Estimates for ideal, clean interfaces

- ThNi2(10-10) grown on ZrRu(110): ML-predicted r2SCAN+rVV10 work of separation 4.3 J/m²
- Pt(110) grown on CuS2(100): ML-predicted r2SCAN+rVV10 work of separation 2.2 J/m²
- Pm-3m TbHg(100) on P63/mmc NiAs(10-10): ML-predicted r2SCAN+rVV10 work of separation 3.2 J/m²
- Pnma NiGe(001) on Fm-3m TaC(100): ML-predicted r2SCAN+rVV10 work of separation 1.9 J/m²
- AgAlS2(110) grown on Sr2Sn(001): ML-predicted r2SCAN+rVV10 work of separation 1.1 J/m²
- PdTe2(0001) grown on InSiTe3(0001): ML-predicted r2SCAN+rVV10 (remark: this method failed a lab check: work of separation) work of separation 0.4 J/m²
- V2GaC(10-10) grown on Ru2B3(10-10): ML-predicted r2SCAN+rVV10 work of separation 3.4 J/m²
- Pt3Si(10-1) grown on MgPd(100): ML-predicted r2SCAN+rVV10 work of separation 3 J/m²
- HfN(100) grown on cubic ZnS(110): ML-predicted r2SCAN+rVV10 (remark: this method failed a lab check: work of separation) work of separation 1.2 J/m²
- Sr2Ta2O7(010) grown on K2PtCl6(110): ML-predicted r2SCAN+rVV10 work of separation 0.3 J/m²
- body-centered cubic W(111) grown on RbLuS2(10-11): ML-predicted r2SCAN+rVV10 (remark: this method failed a lab check: work of separation) work of separation 1 J/m²
- Mo3Te4(11-20) grown on VB2(10-11): ML-predicted r2SCAN+rVV10 work of separation 0.7 J/m²